# Approximate values from a learned model for materials that may not exist

At the ML-r2SCAN level, Sn3Te4 in Pm-3m, cubic shows a ΔHf of -0.18 eV per atom.
At the ML-r2SCAN+rVV10 level, C10H20I8S4 in P-1, triclinic shows a ΔHf of -0.09 eV per atom.